These calculated values have been blurred a little, so none is exact

approximate HSE06 predicts that a defect pair of a Li dopant on a Ga site and a Sn dopant on a Ga site in wurtzite gallium nitride has a binding energy E_b (positive = bound) for Fermi level at the valence band maximum of 0.26 eV.
approximate HSE06 gives a defect pair of a Re dopant on a Mo site and a Se dopant on a S site in 2H-molybdenum disulfide (remark: the donor level of Re_Mo is probably too deep) a binding energy E_b (positive = bound) for Re(Mo)^{0} + Se(S)^{0} -> (Re(Mo)-Se(S))^{0} of -0.28 eV.
approximate HSE06 predicts that a defect pair of an Al dopant on a Si site and a Si-on-C antisite defect in 4H-silicon carbide has a binding energy E_b (positive = bound) for Al(Si)^{-} + Si(C)^{+} -> (Al(Si)-Si(C))^{0} of 0.67 eV.
approximate HSE06 predicts that Sr on Zr's site next to interstitial H in monoclinic ZrO2 (P21/c) has a trap level E_t − E_v (-/3-) of 4.43 eV.
approximate HSE06 predicts that a defect pair of a P dopant on a Si site and the O interstitial in beta-silicon nitride has a binding energy E_b (positive = bound) for neutral defects of 3.47 eV.
approximate HSE06 gives Mg on Hf's site next to a vacancy of O in HfZrO4 (Pc) (an ordered alloy) a trap level E_t − E_v (-/2-) of 4.84 eV.
approximate HSE06 predicts that a defect pair of a Sn dopant on an In site and an O self-interstitial in bixbyite indium oxide has a trap level E_t − E_v (+/-) of 2.67 eV.
approximate HSE06 gives Nb on Hf's site next to interstitial F in monoclinic HfO2 (P21/c) (remark: Nb_Hf–F_i can rearrange into a lower defect; F_i can rearrange into a lower defect) a binding energy E_b (positive = bound) for Nb(Hf)^{+} + F(i)^{-} -> (Nb(Hf)-F(i))^{0} of 0.74 eV.
approximate HSE06 predicts that a defect pair of a Mg dopant on an Al site and the Al vacancy in w-aluminum nitride (remark: Mg_Al–v_Al can rearrange into a lower defect; v_Al can rearrange into a lower defect) has a binding energy E_b (positive = bound) for Mg(Al)^{-} + V(Al)^{0} -> (Mg(Al)-V(Al))^{-} of 0.1 eV.
approximate r2SCAN gives P diffusing interstitially in rock-salt magnesium oxide (q=+3) a 3D migration barrier of 1.7 eV.
approximate HSE06 predicts that In on Ga's site next to Sn on Ga's site in zinc-blende GaAs (F-43m) has a binding energy E_b (positive = bound) for Fermi level in the middle of the gap of 0.2 eV.
approximate r2SCAN gives Co diffusing interstitially in fluorite-type calcium fluoride (q=+1, unpaired electrons: 2) a 3D migration barrier of 1.79 eV.
approximate r2SCAN gives As diffusing interstitially in tetragonal strontium titanate (q=+3) (remark: At the highest saddle the closed shell isn't the lowest electronic state) a 3D migration barrier of 1.89 eV.
approximate HSE06 predicts that a defect pair of a Ga dopant on a Sn site and a N dopant on an O site in tetragonal rutile tin dioxide has a binding energy E_b (positive = bound) for neutral defects of 0.97 eV.
approximate HSE06 gives P on Te's site next to interstitial H in ZnTe (F-43m) a binding energy E_b (positive = bound) for neutral defects of 2.81 eV.
approximate r2SCAN predicts that N migration by the interstitial mechanism in Y3Al5O12 (Ia-3d) (garnet, charge -1) has a migration barrier along [1 1 -1] of 0.91 eV.